Task: estimate the ML-r2SCAN+rVV10 result for intermetallic ScIr2Sn2 (Pmmn, no. 59).
Answer: interband ε2 (3 eV) 13

Q: What does ML-r2SCAN give for Dy10Ga9In6Pt2Rh3 (Ima2, no. 46)?
A: The interband ε2 (3 eV) is 15.

Q: What does ML-r2SCAN give for intermetallic Mn3Ga2 (C2/c, no. 15)?
A: The interband ε2 (3 eV) is 14.

Q: What does ML-r2SCAN give for intermetallic TaNiAu (I4mm, no. 107)?
A: The interband ε2 (3 eV) is 22.

Q: What does ML-r2SCAN give for C2Cl5Pr4 (Immm, no. 71)?
A: The interband ε2 (3 eV) is 4.0.

Task: estimate the ML-r2SCAN result for MoSbSi4 (F-43m, no. 216).
Answer: interband ε2 (3 eV) 21

Task: estimate the ML-r2SCAN result for Zr5Pb3Ge (P63/mcm).
Answer: interband ε2 (3 eV) 15

Q: What does ML-r2SCAN give for Y2Pd4GaGe3 (P-4m2)?
A: The interband ε2 (3 eV) is 7.5.

Q: What does ML-r2SCAN give for intermetallic Y2Cu5Bi (Cm, no. 8)?
A: The interband ε2 (3 eV) is 12.

Task: estimate the ML-r2SCAN result for Cu2SiZn6 (P-3m1, no. 164).
Answer: interband ε2 (3 eV) 15

Q: What does ML-r2SCAN give for ScPt2Au (P4/mmm)?
A: The interband ε2 (3 eV) is 23.

Task: estimate the ML-r2SCAN result for La4Sn5Ge2 (P2/m).
Answer: interband ε2 (3 eV) 14

Task: estimate the ML-r2SCAN result for AsB2Ta5 (I4/mcm, no. 140).
Answer: interband ε2 (3 eV) 15

Q: What does ML-r2SCAN give for Pr2Y4AlCo8Si6 (P2/m)?
A: The interband ε2 (3 eV) is 11.

Q: What does ML-r2SCAN give for intermetallic La3ScZn5Pd12 (Cmmm, no. 65)?
A: The interband ε2 (3 eV) is 13.

Q: What does ML-r2SCAN give for YPdTc4Si2 (yttrium palladium technetium silicide) (R-3m, no. 166)?
A: The interband ε2 (3 eV) is 19.

Task: estimate the ML-r2SCAN result for Ag3Mn3VS8 (silver manganese vanadium sulfide) (R-3m, no. 166).
Answer: interband ε2 (3 eV) 9

Task: estimate the ML-r2SCAN result for intermetallic Zr21Co8Ir2Ru (P4/m, no. 83).
Answer: interband ε2 (3 eV) 19

Q: What does ML-r2SCAN give for SrNi2RuAs4 (strontium nickel ruthenium arsenide) (R-3m, no. 166)?
A: The interband ε2 (3 eV) is 10.

Task: estimate the ML-r2SCAN result for SrLa2YTe4 (strontium lanthanum yttrium telluride) (R3m, no. 160).
Answer: interband ε2 (3 eV) 2.3

Task: estimate the ML-r2SCAN result for SrCa2Ni3Ag6Pt6 (P-1).
Answer: interband ε2 (3 eV) 10

Q: What does ML-r2SCAN give for intermetallic Pt8Rh2Al (C2/m, no. 12)?
A: The interband ε2 (3 eV) is 13.

Task: estimate the ML-r2SCAN result for intermetallic BaIrCuTa5 (Imm2, no. 44).
Answer: interband ε2 (3 eV) 15

Q: What does ML-r2SCAN give for Ir8Sb2SrZr10 (I4/mmm, no. 139)?
A: The interband ε2 (3 eV) is 16.